Estimates, from a fitted model

Each compound, then its ML-estimated C11 [GPa]
Cu$_2$AlZr is 177
Sr$_6$CaN$_3$ClF$_4$ is 108
RhZrI is 117
YMn₄Ga₈ is 182
Ni$_2$Sn (#227) is 214
Zn$_{3.37}$Pb$_{0.63}$ is 93
NiRbI$_3$ is 27.6
Mg$_{0.92}$Zn$_{0.08}$O is 307
Al$_{0.94}$Cu$_{1.06}$Hf (#194) is 228
Cu$_4$HfY$_4$O$_{12}$ is 238
Fe5Ir2Co3 (Im-3m) is 240
Tl$_3$SbTe$_3$ is 30.4
PdN$_2$ is 274
YbMg$_3$ is 60
Ag$_{0.92}$Au$_{0.08}$ is 137
YbVSe4 is 85
LaTeBO5 is 134
Co$_{0.8}$Pt$_{1.2}$ is 378
Al$_{0.784}$In$_{0.016}$Co$_{6.32}$W$_{0.88}$ (#221) is 267
Ni$_7$Co is 264
Co$_3$Ga$_6$MgSe$_{13}$ is 67
SeF$_6$ is 8.9
Mo$_2$V$_8$Mg$_3$ is 199
Al$_{0.72}$Si$_{0.08}$Co$_{6.32}$W$_{0.88}$ is 284
PtZn$_2$Cl$_8$ is 32.1
Hg₂CoDy₂Ge₃ is 150
RhN is 404
Nd4Fe3O8 is 233
MoNbC is 492
Ge$_{0.99}$Sn$_{0.01}$Sb$_6$Te$_{10}$ is 73
SmTe$_3$ is 95
Mg$_{0.92}$Mn$_{0.08}$O$_2$H$_2$ is 144